Machine-learning estimates, not calculations

TaN (11$\bar{2}$0) [P$\bar{6}$m2]/cubic MgAg (100) interface by ML-predicted r2SCAN+rVV10 → work of separation 2.5 J m-2
hexagonal NiAs (10$\bar{1}$0)/monoclinic ScTaO$_{4}$ (010) interface by ML-predicted r2SCAN+rVV10 (remark: this method failed a lab check: work of separation) → work of separation 0.4 J m-2
I4/mcm SrS2(112) on Cmce LaOS(201) by ML-predicted r2SCAN+rVV10 → work of separation 0.8 J m-2
cubic Sr$_{3}$SnO (100)/NaCl-type NaI (100) interface by ML-predicted r2SCAN+rVV10 (remark: this method failed a lab check: work of separation) → work of separation 0.4 J m-2